Estimates, from a fitted model

Columns: ML-estimated formation enthalpy [eV/at.]; ML-estimated melting point [kelvins]; ML-estimated thermal conductivity λ [W/(cm K)]; ML-estimated volume modulus [GPa]
PrB2 (I4/mmm, #139) | -0.55 2159 0.27 135
Na3Si20 | -0.04 1127 0.17 87
NiC6S13 (R-3) | 0.11 546 0.035 11.0
InGePdBr6Cl3 | -0.83 435 0.0070 11.3
La0.71Y0.29H3 | -0.61 1305 0.034 70
Cu0.9Ba0.1PO5.5H4 | -1.54 770 0.023 45.9
Eu3CdTl3Te7 | -1.03 1133 0.0059 29.1
NbAg3 | 0.17 1362 0.41 129
NaDyF4 | -4.00 1196 0.042 76
Al5Ta3 | -0.27 1987 0.15 155
RbYF4 (P-6, #174) | -4.00 1187 0.023 51
AlTe0.85Se0.15 | -0.55 1159 0.033 31.6
Na3In5O9 | -1.88 1719 0.052 115
Yb2O1.96Se0.04S | -3.22 2007 0.046 126
Pt3Mo | -0.22 1954 0.30 270
Cu3C | 0.35 1223 0.30 139
Rb3Na(MoS4)2 | -1.02 904 0.011 16.1
Ba3Zr4Al8 | -0.39 1535 0.11 60
Si4Ni2PtRh2 | -0.64 1385 0.12 189
Ba6PtO8 (Fm-3m, #225) | -2.54 1816 0.015 85
FePt8 | -0.11 1771 0.33 268
Sb2Pd4RhW8 | -0.06 1772 0.09 240
K2Co6O7 | -1.39 1479 0.038 67
Zn9Se9Cr4S6 | -0.81 1395 0.018 59